At the ML-r2SCAN meta-GGA level, Pr2Sc9Bi6O7(010) [C2/m, monoclinic] shows a work function of 3.20 eV. According to ML-r2SCAN meta-GGA, YTaC4(11-24) [P6/mmm, hexagonal] has a work function of 3.15 eV. According to ML-r2SCAN meta-GGA, the (110) surface of ScCoSb [F-43m] has a work function of 3.89 eV. According to ML-r2SCAN meta-GGA, RbBaPtY2(010) [Cmcm, orthorhombic] has a work function of 2.04 eV.